# Learned estimates of DFT results for real and hypothetical materials (not simulated directly)

| Formula | Theory | Remark | per-atom formation energy [eV atom⁻¹] |
|---|---|---|---|
| a-Si–Mg–Ta–O (15.8 at.% Si, 15.8 at.% Mg, 6 at.% Ta and 62.4 at.% O) | ML-r²SCAN | a learned potential made the glass | -2.94 |
| amorphous Si14As6Sb80 | ML-r²SCAN+D3 | a learned potential made the glass | 0.02 |
| a-Si–Y–La–Mg–O (17.9 at.% Si, 9.7 at.% Y, 5.2 at.% La, 4.5 at.% Mg and 62.7 at.% O) | ML-r²SCAN | a learned potential made the glass | -3.30 |
| a-Al–Sc–Si–O (15.6 at.% Al, 13.4 at.% Sc, 9.2 at.% Si and 61.8 at.% O) | ML-r²SCAN | a learned potential made the glass | -3.27 |
| a-GaAsTe (atomic ratio Ga:As:Te = 7:4:89) | ML-r²SCAN+D3 | a learned potential made the glass | 0.06 |
| a-Y–Si–O–N (27.3 at.% Y, 14.1 at.% Si, 37.5 at.% O and 21.1 at.% N) | ML-r²SCAN | a learned potential made the glass | -2.76 |
| a-Ga–Al–O (28 at.% Ga, 12 at.% Al and 60 at.% O) | ML-r²SCAN | a learned potential made the glass | -2.51 |
| a-GaSiSeS (atomic ratio Ga:Si:Se:S = 26:8:11:55) | ML-r²SCAN+D3 | a learned potential made the glass | -0.58 |
| a-SiAsTe (atomic ratio Si:As:Te = 7:35:58) | ML-r²SCAN+D3 | a learned potential made the glass | 0.09 |
| amorphous As25Ge19Se22S34 | ML-r²SCAN+D3 | a learned potential made the glass | -0.13 |
| a-Al–La–Si–Ti–O (21 at.% Al, 12.5 at.% La, 3.1 at.% Si, 2.3 at.% Ti and 61.1 at.% O) | ML-r²SCAN | a learned potential made the glass | -3.34 |
| amorphous Si14S86 | ML-r²SCAN+D3 | a learned potential made the glass | -0.23 |
| a-Mg–Si–Y–O (27.6 at.% Mg, 11.7 at.% Si, 3.9 at.% Y and 56.8 at.% O) | ML-r²SCAN | a learned potential made the glass | -3.00 |
| a-SiAsTeS (atomic ratio Si:As:Te:S = 15:15:47:23) | ML-r²SCAN+D3 | a learned potential made the glass | -0.12 |
| melt-quenched amorphous Ga40As27S33 | ML-r²SCAN+D3 | a learned potential made the glass | -0.49 |
| amorphous Ge46Se43Te11 | ML-r²SCAN+D3 | a learned potential made the glass | -0.10 |
| a-GeSbSe (atomic ratio Ge:Sb:Se = 45:13:42) | ML-r²SCAN+D3 | a learned potential made the glass | -0.07 |
| a-Si–Al–Ta–Y–O–N (14.9 at.% Si, 12 at.% Al, 8 at.% Ta, 1.5 at.% Y, 50.9 at.% O and 12.7 at.% N) | ML-r²SCAN | a learned potential made the glass | -2.58 |
| amorphous Si58Al36Ti6 oxynitride with 26% N | ML-r²SCAN | a learned potential made the glass | -2.44 |
| amorphous Ge36Te35Si29 | ML-r²SCAN+D3 | a learned potential made the glass | 0.05 |
| a-GeTeSe (atomic ratio Ge:Te:Se = 12:20:68) | ML-r²SCAN+D3 | a learned potential made the glass | 0.00 |
| amorphous As62Al38 oxynitride with 35% N | ML-r²SCAN | a learned potential made the glass | -1.75 |
| a-SiTeS (atomic ratio Si:Te:S = 25:49:26) | ML-r²SCAN+D3 | a learned potential made the glass | -0.21 |
| a-BiAsSbSe (atomic ratio Bi:As:Sb:Se = 7:44:44:5) | ML-r²SCAN+D3 | a learned potential made the glass | -0.02 |
| amorphous As74Al26 oxynitride with 22% N | ML-r²SCAN | a learned potential made the glass | -1.81 |
| a-Si–La–Ti–O (24.3 at.% Si, 8 at.% La, 2.4 at.% Ti and 65.3 at.% O) | ML-r²SCAN | a learned potential made the glass | -3.12 |
| amorphous Pt54Ta28Se18 oxide | ML-r²SCAN | a learned potential made the glass | -1.94 |
| amorphous Si35Ga13As28Se24 | ML-r²SCAN+D3 | a learned potential made the glass | -0.22 |
| amorphous Ge14Si3Te52S31 | ML-r²SCAN+D3 | a learned potential made the glass | -0.08 |
| a-Si–Y–Mg–O–N (23.1 at.% Si, 9.5 at.% Y, 8.7 at.% Mg, 37.5 at.% O and 21.1 at.% N) | ML-r²SCAN | a learned potential made the glass | -2.42 |
| amorphous Si43La29Al28 oxynitride with 18% N | ML-r²SCAN | a learned potential made the glass | -2.87 |
| amorphous gallium(III) oxide | ML-r²SCAN | a learned potential made the glass | -2.23 |